# Values estimated by a neural network

formula & space group & functional & remark & result \\
\hline
monoclinic FeMn$_{3}$B$_{8}$O$_{16}$ & Cm & ML-r2SCAN+U shifted to the HSE06 gap & - & estimated E$_{onset}$ − E$_{g}$ 0.69 eV \\
hexagonal Ni$_{8}$LaSrB$_{2}$ & P6/mmm & ML-r²SCAN & - & unscreened plasma energy (minimum over polarisation directions) 2.3 eV \\
monoclinic Sn$_{2}$V$_{10}$Hf$_{3}$O$_{30}$ & Pm & ML-r2SCAN+U & - & Debye temperature θ$_{D}$ from the average phonon frequency 744 K \\
RhBi$_{2}$/β-Ga$_{2}$O$_{3}$(001) metal-semiconductor junction & - & ML-r2SCAN with HSE06 band edges & this method failed a lab check & E$_{F}$ − E$_{v}$ at the interface 3.3 eV \\
Sc3ZrC2Te2 & P3m1 & ML-r²SCAN & - & imaginary dielectric function ε$_{2}$ (interband only) at 0.75 eV 6 \\
trigonal InSb$_{2}$As$_{3}$ & P-3m1 & ML-vdW-DF-cx & - & N(E$_{F}$) 0.23 per eV per atom \\
tetragonal AuGeBi$_{2}$ & P4/nmm & ML-r2SCAN+rVV10 & - & solar absorptance α$_{s}$ (opaque) 28 % \\
cubic ZrMnSr$_{2}$O$_{6}$ & Fm-3m & ML-r2SCAN+U shifted to the HSE06 gap & - & threshold energy for direct absorption of 10 per micrometer 4.2 eV \\